Estimates for ideal, clean interfaces

| formula | functional | remark | work of separation [J m⁻²] |
|---|---|---|---|
| ilmenite-type CaSnO<sub>3</sub>(01-12) with a PrOCl(001) overlayer | ML-predicted r2SCAN+rVV10 | - | 0.8 |
| Pd<sub>2</sub>Si(10−11)–Rh(001) interface | ML-predicted r2SCAN+rVV10 | this method has passed no lab check, and failed one on pairs that react | 3.8 |
| Ni<sub>3</sub>S<sub>2</sub>(01-12) with a Li(110) overlayer | ML-predicted r2SCAN+rVV10 | - | 2.1 |
| CaMg<sub>2</sub>Sb<sub>2</sub>(0001) with a Sn(110) overlayer | ML-predicted r2SCAN+rVV10 | this method failed a lab check: work of separation | 0.7 |
| Nb<sub>3</sub>Se<sub>4</sub>(11-20) with a Be(0001) overlayer | ML-predicted r2SCAN+rVV10 | - | 0.8 |
| Pm-3n V3Sb(110) on Pnma Sb2S3(100) | ML-predicted r2SCAN+rVV10 | this method failed a lab check: work of separation | 4 |
| Ni<sub>2</sub>Si(100)–Cu(001) interface | ML-predicted r2SCAN+rVV10 | this method has passed no lab check, and failed one on pairs that react | 3.2 |
| P21/m HfTe3(001) on Fm-3m LaTe(100) | ML-predicted r2SCAN+rVV10 | - | 1.3 |